At the ML-r²SCAN level, C1b MnRhSb shows a C44 of 40.4 GPa.
According to ML-r²SCAN, CaAg4Ga3 (P4/mmm) has a C44 of 22.9 GPa.
According to ML-r2SCAN+rVV10, Ni5SiO4Br6 (P63/m) has a C44 of 14.4 GPa.
According to ML-r²SCAN, C12H19N3O2 (P-1) has a C44 of 6.6 GPa.
At the ML-r²SCAN level, Zr5V3O (P63/mcm) shows a C44 of 54.0 GPa.
At the ML-r2SCAN+rVV10 level, RaMnIrF12 (P-1) shows a C44 of 17.0 GPa.
At the ML-r²SCAN level, RhIr₂Al₈ (Immm) shows a C44 of 96.7 GPa.
At the ML-r²SCAN level, TmPd₃As₂ (C2/m) shows a C44 of 40.2 GPa.
According to ML-r²SCAN, TaZr₂CoCu₂Ru₃ (Amm2) has a C44 of 77.1 GPa.
According to ML-r²SCAN, In2FeGe2 (Pmmn) has a C44 of 27.8 GPa.
At the ML-r²SCAN level, Mg₆W₂Au (P-3m1) shows a C44 of 41.5 GPa.
According to ML-r²SCAN, BaZrAl₄Co₄Rh₆ (Cmmm) has a C44 of 55.6 GPa.
At the ML-r²SCAN level, Sr₃TaTi₆ (R-3) shows a C44 of 20.7 GPa.
According to ML-r²SCAN, BaAg(SeO₃)₂ (C2/c) has a C44 of 17.2 GPa.
At the ML-r²SCAN level, Hf6CoP2 (P-62m) shows a C44 of 112.3 GPa.
According to ML-r²SCAN, In₃Ni₂RhGa₃ (P-62m) has a C44 of 48.1 GPa.